# Approximate values from a learned model for materials that may not exist (not simulated directly)

When the (110) face of Cu₄Pd₂Ba (I4/mmm) is calculated with ML-r²SCAN, the E_vac − EF is 2.81 eV.
We ran ML-r2SCAN+rVV10 on a film of In(101) on anti-CdI2-type Nb₂C(01−12) (remark: this method failed a lab check) and found that its reversible work per unit area to separate the interface into two free surfaces is 2.72 J m-2.
When Al₂ZnTi₃ (P4/mmm) is calculated with ML-r²SCAN, the bare plasma frequency ωpl is 3.92 eV.
When InAs/In0.625Al0.375As0.5625Sb0.4375 on GaSb(001) is calculated with ML-HSE06 + SOC (remark: this method failed a lab check), the barrier height for holes going from the first layer to the second layer is -0.18 eV.
We ran ML-r²SCAN on Ca₄CO₆ (R-3c) and found that its ε_inf is 3.33.
We ran ML-r²SCAN on SnPd₁₂Mn₃ (P4/mmm) and found that its estimated energy gap is 0.00 eV.
When ZnCu₂Y (P6₃/mmc) is calculated with ML-r²SCAN, the estimated energy gap is 0.00 eV.
We ran ML-r²SCAN on the (0001) surface of Li2CuIn2 (R-3m) and found that its specific surface energy is 0.52 J m-2.
We ran ML-r²SCAN on amorphous W52Ti48 (remark: a learned potential made the glass; the modulus is about 15% above a fully relaxed glass's) and found that its Young's modulus E is 135 GPa.
We ran ML-r²SCAN on CrPtB (P-3m1) and found that its modulus of rigidity (G) is 86 GPa.
When ScLaTeO₆ (P312) is calculated with ML-r²SCAN, the ε_inf is 3.75.
When amorphous La0.7Zn0.3O1.16P0.13 on monolayer MoTe2 is calculated with ML-r2SCAN with hybrid band edges (remark: a learned potential made the glass; this method failed a lab check), the conduction band offset (barrier for electrons) is 2.68 eV.